Machine-learning estimates, not calculations

## hexagonal Ru(0001) grown on tetragonal HfH2(112)
ML-r²SCAN+rVV10 results
work of separation: 3.6 J m-2

## full-Heusler Co2FeAl(100) grown on tetragonal ZrAl3(001)
ML-r²SCAN+rVV10 results
work of separation: 5.6 J m-2

## CrB-type NiB(111) grown on rhombohedral Sb2Te2Se(0001)
ML-r²SCAN+rVV10 results
remark: this method failed a lab check: work of separation
work of separation: 0.6 J m-2

## TiAl3-type NbGa3(101) grown on hexagonal MgTe(10-10)
ML-r²SCAN+rVV10 results
remark: this method failed a lab check: work of separation
work of separation: 1.1 J m-2

## R-3m Pt2Te3(0001) on I4/mmm SnF4(001)
ML-r²SCAN+rVV10 results
remark: this method failed a lab check: work of separation
work of separation: 0.2 J m-2

## Fm-3m Th(100) on Fm-3m Au(111)
ML-r²SCAN+rVV10 results
work of separation: 3.2 J m-2

## W(110)/TiSi(001)
ML-r²SCAN+rVV10 results
remark: this method has passed no lab check, and failed one on pairs that react
work of separation: 4 J m-2

## body-centered cubic Na(110) grown on Nowotny–Juza LiZnN(110)
ML-r²SCAN+rVV10 results
remark: this method failed a lab check: work of separation
work of separation: 0.7 J m-2

## hexagonal Pm(0001) grown on orthorhombic TiGe2(010)
ML-r²SCAN+rVV10 results
work of separation: 2.5 J m-2

## cubic Pd13Te3(111) grown on rhombohedral Ca2AsI(0001)
ML-r²SCAN+rVV10 results
remark: this method failed a lab check: work of separation
work of separation: 0.8 J m-2

## cubic LaPt2(100) grown on face-centered cubic Rh(100)
ML-r²SCAN+rVV10 results
work of separation: 4 J m-2

## K(110) on RuB2(110) (ruthenium diboride structure)
ML-r²SCAN+rVV10 results
remark: this method has passed no lab check, and failed one on pairs that react
work of separation: 1.3 J m-2